MnCd12Te3I32 (space group Pc, No. 7) was studied in ML-r²SCAN+U+rVV10, where its valence-band separation Ev1 − Ev2 within the VBM spin channel equals 0.01 eV. Within ML-r²SCAN+U, Cu3V(PO4)4 (space group Pm, No. 6) is found to have a valence-band separation Ev1 − Ev2 within the VBM spin channel of 0.10 eV.